Task: estimate the ML-r2SCAN result for KAgTiS₃ (No. 15) (300 K).
Answer: isotopically pure lattice thermal conductivity 0.91 W/(m K)

Q: What does ML-r2SCAN give for the Rh₃Te₂/Ge(111) metal-semiconductor junction?
A: The interface energy is -0.07 J/m².

Q: What does ML-r2SCAN+rVV10 give for Cu(001) deposited on SiO₂(001) (α-cristobalite type) (remark: this method failed a lab check)?
A: The work of separation is 1.67 J/m².

Q: What does ML-r2SCAN+D3 give for amorphous Si₀.₀₉Sb₀.₃₇Te₀.₂₉Se₀.₂₅ (remark: a learned potential made the glass)?
A: The predicted gap without tail states is 1.27 eV.

Task: estimate the ML-r2SCAN+rVV10 result for amorphous ZrHfOxNy (Zr:Hf = 67:33, O:N = 79:21) (remark: a learned potential made the glass).
Answer: formation energy -3.23 eV/atom

Q: What does ML-r2SCANh give for Ba4Si3Sb6Te (R3)?
A: The static permittivity is 17.1.

Task: estimate the ML-r2SCAN+rVV10 result for Ir(111) on LiCl(110) (rock salt structure) (remark: this method failed a lab check).
Answer: work of separation 0.63 J/m²

Task: estimate the ML-r2SCAN+rVV10 with HSE06 band edges result for Cr(110) on SrHfO3(001) (orthorhombic perovskite structure).
Answer: electron barrier 1.26 eV

Q: What does ML-HSE06 + spin-orbit coupling give for ZnS₀.₆₈₇₅Te₀.₃₁₂₅/ZnS₀.₃₇₅Se₀.₆₂₅, (001) orientation, at the in-plane lattice constant of Si₀.₅Ge₀.₅ (remark: this method failed a lab check)?
A: The hole barrier from the first layer into the second is 0.55 eV.

Q: What does ML-PBEsol give for the La₂GeAs (021) surface (No. 63)?
A: The surface energy is 0.79 J/m2.

Q: What does ML-r2SCAN with HSE06's shift give for amorphous As19Ge34W18Se29 (remark: a learned potential made the glass; this method failed a lab check)?
A: The predicted Tauc gap is 1.15 eV.

Task: estimate the ML-r2SCAN with HSE06 band edges result for the ZrRuSi/InAlAs₂(001) metal-semiconductor junction (remark: this method failed a lab check).
Answer: electron barrier 0.55 eV